These calculated values have been blurred a little, so none is exact

Task: estimate the approximate HSE06 result for Sn on Hf's site next to a vacancy of Hf in monoclinic HfO2 [P21/c] (remark: the host may rearrange around Sn_Hf–v_Hf(-2); Sn_Hf–v_Hf can rearrange into a lower defect; the host may rearrange around v_Hf(-2)).
Answer: association energy (Sn(Hf)[0] + V(Hf)[−2] -> (Sn(Hf)-V(Hf))[−2], positive = bound) 0.5 eV